Neural-network predictions for known or invented materials (not first-principles results):

We ran ML-r²SCAN+rVV10 and r²SCAN on BaTeS3 (Pna21) and found that its binding energy of the hole polaron is 35 meV.
We ran ML-vdW-DF-cx on CAs (R-3m) and found that its average volume per atom is 15 Å³ per atom.